compound, symmetry, method, result
La4PNAt2, P2/m, ML-r2SCAN meta-GGA, L* 51.0
ordered ZnTe0.5Se0.5, P-4m2, ML-r2SCAN and r2SCAN+rVV10, "ω_LO,max 228 cm-1"